Estimates, from a fitted model

Columns: ML-estimated Debye temperature θ_D [kelvin]; ML-estimated formation enthalpy [eV/at.]; ML-estimated volume per atom [Å³]; ML-estimated hardness [gigapascals]; ML-estimated melting point [K]
SrCrFeAs2: 252 -0.63 19.93 3.97 1507
Sr₃Al₂P₄: 334 -1.15 24.9 5.0 1730
Si₀.₀₆B₃.₉₄C (R3̄m, No. 166): 1432 -0.11 7.70 29.4 2571
LaIn₂Ge₂: 222 -0.48 25.1 2.49 1061
TbTe₃P₃: 203 -0.60 26.5 2.49 1062
LaSn₂Mo₂C: 285 -0.38 19.20 4.08 1764
Sb₃Se₃O₂: 193 -0.68 22.0 1.32 849
GdPtSn: 235 -1.09 21.8 4.54 1939